Estimates for ideal, clean interfaces

ML-estimated r2SCAN+rVV10 predicts that the InGaO<sub>3</sub>(0001)/Sb<sub>2</sub>Te<sub>3</sub>(0001) interface has a work of separation W<sub>sep</sub> of 0.31 J m⁻². ML-estimated r2SCAN+rVV10 predicts that the CdCN<sub>2</sub>(01-12)/AlO<sub>2</sub>H(100) interface has a work of separation W<sub>sep</sub> of 0.48 J m⁻². ML-estimated r2SCAN+rVV10 gives P6/mmm CoSn(20-21) on P6/mmm ZrB2(0001) a work of separation W<sub>sep</sub> of 3.87 J m⁻². ML-estimated r2SCAN+rVV10 gives Pm-3m VTc(110) on Pm-3m YPt3(111) a work of separation W<sub>sep</sub> of 4.17 J m⁻².